Estimated by a model fitted to DFT

formula & symmetry & system & functional & result \\
\hline
MgO & Fm-3m & Y migration by the vacancy mechanism, rock-salt, on Mg's site, paired with a vacancy of Mg, charge -1 & ML-predicted hybrid DFT (HSE06) & migration barrier 2.69 eV \\
rutile titanium dioxide & No. 136 & complex formed by Fe incorporated on the Ti sublattice and Zr incorporated on the Ti sublattice (Fe$_\text{Ti}$–Zr$_\text{Ti}$) & ML-predicted hybrid DFT (HSE06) & binding energy (positive if they attract) (Fe_Ti(+1) + Zr_Ti(0) + h⁺ → Fe_Ti–Zr_Ti(+2)) 0.1 eV \\
wurtzite gallium nitride & - & complex formed by Fe incorporated on the Ga sublattice and Mo incorporated on the Ga sublattice (Fe$_\text{Ga}$–Mo$_\text{Ga}$) & estimated hybrid DFT (HSE06) & binding energy (positive if they attract) (Fe_Ga(0) + Mo_Ga(+3) → Fe_Ga–Mo_Ga(+3)) -0.05 eV \\
zinc-blende gallium antimonide & No. 216 & S$_\text{i}$ diffusion, charge state 0 & surrogate DFT (r2SCAN) & migration barrier 0.82 eV \\